These calculated values have been blurred a little, so none is exact

approximate HSE06 predicts that the fluorine–lanthanum complex (F_O–La_Hf) in m-HfO2 has an association energy for (F_O-La_Hf) (q = +1) from F_O (q = +1) + La_Hf (q = 0) (positive if bound) of 1 eV.

approximate HSE06 predicts that Na migration by the interstitial mechanism in Ge [Fd-3m] (diamond-cubic, charge +1) has a migration barrier for 3D percolation of 1.35 eV.